Estimated by a model fitted to DFT

| compound | theory | remark | result |
|---|---|---|---|
| interface between Zn (0001) and Si₂N₂O (110) | estimated r2SCAN+rVV10 | this method failed its lab check | separation work 1.21 J/m^2 |
| I4/mmm ZrH2(101) on Fm-3m LaS(100) | estimated r2SCAN+rVV10 | - | ideal work of separation (W_sep) 1.2 J/m^2 |
| Cs₂SnCl₆ (100) (Fm-3m) deposited on Si₂CN₄ (100) (Aea2) | estimated r2SCAN+rVV10 | - | ideal work of separation (W_sep) 0.21 J/m^2 |
| R-3m Bi2Te2Se(0001) on Fd-3m Si(111) | estimated r2SCAN+rVV10 | - | ideal work of separation (W_sep) 0.91 J/m^2 |